At the ML model of the study of adsorption in HSE06+D4 (starting from r2SCAN's structures) level, the intermetallic PdIr$_{4}$ (121) surface (space group I4/m) shows an adsorption energy of H by HSE06+D4 of -0.74 eV.
According to ML-r²SCAN, Cd$_{5}$(BO$_{3}$)$_{3}$F (space group Cm) has a bulk modulus of 116 GPa.
At the ML-r²SCAN level, a neutral O vacancy in Zr2TiSn7Mo14O48 (space group P-1) (O-rich) shows a formation energy of 4.18 eV.
At the ML-HSE06 level, amorphous Ge21Ga6Si5Te56S12 (remark: a learned potential made the glass) shows a predicted gap without tail states of 1.44 eV.
According to ML-r2SCAN, quasi-harmonic to first order, intermetallic SrRh$_{2}$ (space group P6$_{3}$/mmc) has a mean linear thermal expansion at 300 K by r2SCAN of 12.3 10⁻⁶/K.
According to ML-r2SCAN+rVV10, P42/mnm MnF2(100) on Fd-3m MgAl2O4(110) (remark: this method failed a lab check) has a work of separation of 1.64 J/m².
At the ML-r2SCAN+rVV10 level, Co$_{3}$MnSe$_{4}$ (cobalt manganese selenide) (space group I$\bar{4}$2m) shows a shear modulus of 20.3 GPa.
According to ML-r²SCAN, intermetallic Ru$_{2}$WAl (space group P4/mmm) has a shear modulus of 136 GPa.
At the ML-HSEsol level, Ba$_{3}$TiTe$_{5}$ (barium titanium telluride) (space group Imm2) shows a predicted band gap of 0.73 eV.
At the ML-r²SCAN level, LaRhTiO6 (space group C2) (at 300 K) shows an isotopically pure lattice thermal conductivity of 3.13 W/(m K).
At the ML-r2SCAN+rVV10 with HSE06 band edges level, CuAu(101) on NaTaO3(010) (orthorhombic perovskite structure) shows an electron barrier of 0.88 eV.
At the ML model of a dielectric-dependent hybrid with spin–orbit coupling level, a La$_{0.5}$Y$_{0.5}$Al$_{0.25}$Sc$_{0.75}$O$_{3}$/LaScO$_{3}$ heterostructure on a (001) BiScO$_{3}$ substrate (remark: this method failed a lab check) shows an electron barrier from the first layer into the second of -0.13 eV.
According to ML-r2SCAN with HSE06 band edges, a GdSi$_{2}$/4H-SiC (000$\bar{1}$) Schottky contact (remark: this method failed a lab check; 4f levels left out) has an electron barrier of 2.51 eV.
At the ML-r²SCAN level, the (110) surface of Ti$_{2}$Nb$_{3}$Ge$_{3}$ (titanium niobium germanide) (space group Cmmm) shows a surface energy of 2.02 J/m².
According to ML-r²SCAN, the (102) surface of sodium lutetium tungstate (NaLuW$_{2}$O$_{8}$) (space group I$\bar{4}$) has a surface energy of 0.77 J/m².
At the ML-r2SCAN with HSE06 band edges level, a TiP/β-Ga$_{2}$O$_{3}$ (010) Schottky contact (remark: this method failed a lab check) shows an electron barrier of 0.16 eV.